Surrogate-model predictions

According to estimated HSE06, the Fe_Al-Na_i pair in α-Al2O3 has a binding energy, neutral complex from neutral partners of 4.57 eV.
According to estimated HSE06, interstitial H next to interstitial Na in 4H-SiC has a binding energy associated with H_i(+1) + Na_i(+1) → H_i–Na_i(+2) of -0.08 eV.